Estimated by a model fitted to DFT

{"compound": "antifluorite Rh2P (111)/tetragonal CoPt (100)", "method": "ML-r²SCAN+rVV10", "ideal work of separation [J/m^2]": 3.15}
{"compound": "rhombohedral Sb (0001)/cubic Nb3Sn (100)", "method": "ML-r²SCAN+rVV10", "ideal work of separation [J/m^2]": 2.11}
{"compound": "C2/m Pt3Si(110) on P-3m1 AgScSe2(10-12)", "method": "ML-r²SCAN+rVV10", "remark": "this method failed a lab check: work of separation", "ideal work of separation [J/m^2]": 1.43}
{"compound": "tetragonal Mo2B (101)/rhombohedral GeTe (11-20)", "method": "ML-r²SCAN+rVV10", "remark": "this method failed a lab check: work of separation", "ideal work of separation [J/m^2]": 2.67}
{"compound": "Bi (0001) in contact with brookite-structured TiO2 (110)", "method": "ML-r²SCAN+rVV10", "remark": "this method failed a lab check: a work of adhesion's change between two substrates", "ideal work of separation [J/m^2]": 0.37}
{"compound": "cubic perovskite RbCaF3 (100)/orthorhombic La3TaO7 (110)", "method": "ML-r²SCAN+rVV10", "ideal work of separation [J/m^2]": 0.72}
{"compound": "tetragonal TiSb2 (101)/rhombohedral LaCuO2 (11-20)", "method": "ML-r²SCAN+rVV10", "remark": "this method failed a lab check: work of separation", "ideal work of separation [J/m^2]": 1.08}
{"compound": "Pm-3n Nb3Sn(100) on Fd-3m NdMg2(100)", "method": "ML-r²SCAN+rVV10", "ideal work of separation [J/m^2]": 2.6}
{"compound": "rhombohedral KErTe2 (10-14)/orthorhombic Ca3SiO (100)", "method": "ML-r²SCAN+rVV10", "ideal work of separation [J/m^2]": 0.81}
{"compound": "orthorhombic CaH2 (001)/tetragonal SrO2 (001)", "method": "ML-r²SCAN+rVV10", "ideal work of separation [J/m^2]": 0.63}
{"compound": "P-3m1 SiTe2(0001) on P-3m1 Sc2C(01-11)", "method": "ML-r²SCAN+rVV10", "ideal work of separation [J/m^2]": 1.8}
{"compound": "cubic LuMg (111)/rhombohedral KErTe2 (0001)", "method": "ML-r²SCAN+rVV10", "remark": "this method failed a lab check: work of separation", "ideal work of separation [J/m^2]": 0.74}
{"compound": "orthorhombic K2Se3 (110)/hexagonal BN (0001)", "method": "ML-r²SCAN+rVV10", "ideal work of separation [J/m^2]": 0.22}
{"compound": "Sn (100) in contact with B-terminated Mo2B (001)", "method": "ML-r²SCAN+rVV10", "remark": "this method has passed no lab check, and failed one on pairs that react", "ideal work of separation [J/m^2]": 1.87}
{"compound": "cubic Co2MnGa (110)/cubic HfRu (111)", "method": "ML-r²SCAN+rVV10", "ideal work of separation [J/m^2]": 4.36}
{"compound": "tetragonal WSi2 (001)/cubic AuZn (110)", "method": "ML-r²SCAN+rVV10", "ideal work of separation [J/m^2]": 2.4}